| compound | space group | functional | longitudinal sound velocity [km/s] |
|---|---|---|---|
| La4AlGaCo2Ir2 | P3m1 | ML-r2SCAN meta-GGA | 3.40 |
| calcium zinc phosphate | #2 | ML-r2SCAN meta-GGA | 5.60 |